Machine-learning estimates, not calculations

wurtzite AlN (space group P63mc), Se on N's site next to Y on Al's site
functional: estimated HSE06 hybrid DFT
remark: shallow levels aren't counted
(0/-1) charge transition level above the VBM: 5.55 eV

zincblende SiGe (space group F-43m), palladium–beryllium complex (Pd_Si–Be_Ge), an ordered alloy
functional: surrogate HSE06 hybrid DFT
remark: shallow levels aren't counted
(-1/-2) charge transition level above the VBM: 0.78 eV

monoclinic HfO2, beryllium–tungsten complex (Be_i–W_Hf)
functional: ML-HSE06 hybrid DFT
remark: shallow levels aren't counted
(+2/+1) charge transition level above the VBM: 4.2 eV

hafnon (HfSiO4), phosphorus–chlorine complex (P_O–Cl_O)
functional: estimated HSE06 hybrid DFT
remark: shallow levels aren't counted
(+2/+1) charge transition level above the VBM: 2.58 eV

2H-MoS2 (space group P63/mmc), selenium–lithium complex (Se_S–Li_Mo)
functional: ML-predicted HSE06 hybrid DFT
remark: shallow levels aren't counted
(0/-1) charge transition level above the VBM: 0.26 eV

HfZrO4 (space group Pc), manganese–tungsten complex (Mn_i–W_Hf), an ordered alloy
functional: ML-HSE06 hybrid DFT
remark: shallow levels aren't counted
(-2/-3) charge transition level above the VBM: 4.92 eV

4H-SiC, palladium–nitrogen complex (Pd_C–N_Si)
functional: surrogate HSE06 hybrid DFT
remark: shallow levels aren't counted
(+1/0) charge transition level above the VBM: 1.44 eV

zincite (ZnO), iodine–arsenic complex (I_O–As_O)
functional: estimated HSE06 hybrid DFT
remark: shallow levels aren't counted
(+1/0) charge transition level above the VBM: 1.38 eV

β-Si3N4 (space group P63/m), lanthanum–beryllium complex (La_Si–Be_Si)
functional: ML-HSE06 hybrid DFT
remark: shallow levels aren't counted
(+1/0) charge transition level above the VBM: 0.51 eV

Cu2O (space group Pn-3m), manganese–chlorine complex (Mn_i–Cl_O)
functional: estimated HSE06 hybrid DFT
remark: shallow levels aren't counted
(0/-1) charge transition level above the VBM: 1.97 eV

theta-Al2O3, nitrogen–silicon complex (N_i–Si_O)
functional: surrogate HSE06 hybrid DFT
remark: shallow levels aren't counted
(-1/-2) charge transition level above the VBM: 5.37 eV

rhombohedral LaAlO3, indium–calcium complex (In_La–Ca_La)
functional: ML-estimated HSE06 hybrid DFT
remark: shallow levels aren't counted
(+2/+1) charge transition level above the VBM: 0.04 eV

Si-I, nitrogen–lithium complex (N_i–Li_i)
functional: surrogate HSE06 hybrid DFT
remark: shallow levels aren't counted
(+1/0) charge transition level above the VBM: 0.17 eV

zircon (ZrSiO4), iron–carbon complex (Fe_Si–C_O)
functional: ML-HSE06 hybrid DFT
remark: shallow levels aren't counted
(+2/+1) charge transition level above the VBM: 3.03 eV

diamond (C), hydrogen–gallium complex (H_i–Ga_C)
functional: estimated HSE06 hybrid DFT
remark: shallow levels aren't counted
(0/-1) charge transition level above the VBM: 4.29 eV

β-Ga2O3 (space group C2/m), iron–iron complex (Fe_Ga–Fe_Ga)
functional: estimated HSE06 hybrid DFT
remark: shallow levels aren't counted
(+1/0) charge transition level above the VBM: 0.67 eV

Ge-I, magnesium–aluminum complex (Mg_Ge–Al_Ge)
functional: ML-HSE06 hybrid DFT
remark: shallow levels aren't counted
(-1/-2) charge transition level above the VBM: 0.3 eV

quartz (SiO2) (space group P3221), copper–germanium complex (Cu_i–Ge_Si)
functional: surrogate HSE06 hybrid DFT
remark: shallow levels aren't counted
(+2/+1) charge transition level above the VBM: 1.32 eV

rutile TiO2, vacancy–nickel complex (V_O–Ni_Ti)
functional: estimated HSE06 hybrid DFT
remark: shallow levels aren't counted
(+2/0) charge transition level above the VBM: 0.89 eV

zincblende InP (space group F-43m), hydrogen–lanthanum complex (H_i–La_In)
functional: estimated HSE06 hybrid DFT
remark: shallow levels aren't counted
(+1/-1) charge transition level above the VBM: 1.34 eV

CaF2 (space group Fm-3m), N on F's site next to interstitial F
functional: ML-predicted HSE06 hybrid DFT
remark: shallow levels aren't counted
(+1/0) charge transition level above the VBM: 3.31 eV

InGaZnO4 (space group P2/m), zirconium–strontium complex (Zr_Ga–Sr_In), an ordered alloy
functional: surrogate HSE06 hybrid DFT
remark: shallow levels aren't counted
(+1/0) charge transition level above the VBM: 0.21 eV

bixbyite In2O3 (space group Ia-3), magnesium–indium complex (Mg_In–In_O)
functional: ML-estimated HSE06 hybrid DFT
remark: shallow levels aren't counted
(+4/+2) charge transition level above the VBM: 1.71 eV

hexagonal La2O3 (space group P-3m1), interstitial C next to interstitial vanadium (V, which isn't a vacancy)
functional: ML-predicted HSE06 hybrid DFT
remark: shallow levels aren't counted
(+3/+2) charge transition level above the VBM: 2.66 eV